A fitted model's guesses for known or invented materials (not simulated directly).

ML-DFT (r2SCAN) run on Ti12NbSi8Mo3Se12 in Pmmn finished: K0 = 95 GPa
ML-DFT (r2SCAN) run on CaCo₄Zn₈ in I4/mmm, neutral V(Zn), Zn-rich limit finished: energy of formation = 1.22 eV